Machine-learning estimates for possibly hypothetical materials

Formula & Functional & Remark & Work of separation W$_{sep}$ [J m⁻²] \\
\hline
rhombohedral RbNdSe$_{2}$ (0001)/cubic AlP (111)B interface, fit 3 & ML-r²SCAN+rVV10 & this method failed a lab check & 0.59 \\